Surrogate-model predictions for real and hypothetical materials

SrCa2(VO4)2 (R-3m); ML-DFT-HSE06; electronic contribution to the dielectric constant 3.59